Estimates for ideal, clean interfaces

- P-3m1 CaCd2Sb2(0001) on F-43m InSb(111)A: ML-r²SCAN+rVV10 work of separation 0.76 J/m2
- PrPt<sub>2</sub>(110)/Ta<sub>2</sub>C(0001) interface: ML-r²SCAN+rVV10 work of separation 4.27 J/m2